Machine-learning estimates, not calculations

ML-estimated r²SCAN+rVV10 gives Pm-3m Ba3SnO(100) on Fm-3m Cu(100) a work of separation of 1.75 J/m².
ML-estimated r²SCAN+rVV10 gives a Co$_2$FeAl (110)/Cu$_3$TaTe$_4$ (100) stack (remark: this method failed a lab check: work of separation) a work of separation of 1.16 J/m².
ML-estimated r²SCAN+rVV10 predicts that a LaVO$_4$ (010)/trigonal La$_2$O$_3$ (0001) stack has a work of separation of 0.81 J/m².
ML-estimated r²SCAN+rVV10 gives F-43m CdTe(110) on F-43m VFeSb(110) a work of separation of 1.28 J/m².
ML-estimated r²SCAN+rVV10 gives the N-terminated Ta$_2$N (0001) (ε-Fe2N structure)/Sb (0001) interface (remark: this method has passed no lab check, and failed one on pairs that react) a work of separation of 0.42 J/m².
ML-estimated r²SCAN+rVV10 gives a Ni$_3$Ge (111)/BaMg$_2$Bi$_2$ (0001) stack (remark: this method failed a lab check: work of separation) a work of separation of 1.93 J/m².
ML-estimated r²SCAN+rVV10 gives a ZrTe (11-20)/LaSn$_3$ (100) stack a work of separation of 1.22 J/m².
ML-estimated r²SCAN+rVV10 gives a VB$_2$ (10-11)/α-W (110) stack a work of separation of 4.7 J/m².
ML-estimated r²SCAN+rVV10 gives an In (001)/BiOF (001) stack (remark: this method failed a lab check: work of separation) a work of separation of 0.35 J/m².
ML-estimated r²SCAN+rVV10 predicts that a HoTl (111)/ScGe$_2$ (010) stack has a work of separation of 2.28 J/m².
ML-estimated r²SCAN+rVV10 predicts that the HfSi (111) (FeB structure)/Ni (111) interface (remark: this method has passed no lab check, and failed one on pairs that react) has a work of separation of 3.91 J/m².
ML-estimated r²SCAN+rVV10 predicts that a LaMg (110)/Si (100) stack (remark: this method failed a lab check: work of separation) has a work of separation of 3 J/m².
ML-estimated r²SCAN+rVV10 predicts that a HfTe$_2$ (0001)/ScVO$_4$ (100) stack (remark: this method failed a lab check: work of separation) has a work of separation of 0.31 J/m².
ML-estimated r²SCAN+rVV10 predicts that P6/mmm SrAg5(0001) on Cm AlGa3N4(010) [wurtzite (11-20)] (remark: this method failed a lab check: work of separation) has a work of separation of 1.37 J/m².
ML-estimated r²SCAN+rVV10 gives the VB (111) (CrB structure)/Tl (0001) interface (remark: this method has passed no lab check, and failed one on pairs that react) a work of separation of 1.6 J/m².
ML-estimated r²SCAN+rVV10 predicts that C2/m CoGe(001) on Pm-3m SrHg(111) has a work of separation of 2.16 J/m².
ML-estimated r²SCAN+rVV10 gives a PdCoO$_2$ (01-12)/Mg$_2$SiO$_4$ (100) stack (remark: this method failed a lab check: work of separation) a work of separation of 1.24 J/m².
ML-estimated r²SCAN+rVV10 predicts that the Si$_3$N$_4$ (10−10) (β-silicon nitride structure)/Sr (111) interface (remark: this method failed its lab check) has a work of separation of 1.42 J/m².
ML-estimated r²SCAN+rVV10 gives a Sr$_2$B$_2$O$_5$ (001)/RbIO$_3$ (11-20) stack a work of separation of 0.62 J/m².
ML-estimated r²SCAN+rVV10 predicts that a RbHoSe$_2$ (10-14)/cubic ZnS (110) stack has a work of separation of 0.39 J/m².
ML-estimated r²SCAN+rVV10 gives a Cu (100)/TaNi$_2$ (112) stack a work of separation of 3.5 J/m².
ML-estimated r²SCAN+rVV10 predicts that an Al (111)/BaCl$_2$ (100) stack (remark: this method failed a lab check: work of separation) has a work of separation of 0.37 J/m².
ML-estimated r²SCAN+rVV10 predicts that a TaNi$_3$ (010)/NiAl (110) stack has a work of separation of 4.09 J/m².
ML-estimated r²SCAN+rVV10 gives a LaTe (100)/YOF (0001) stack (remark: this method failed a lab check: work of separation) a work of separation of 0.52 J/m².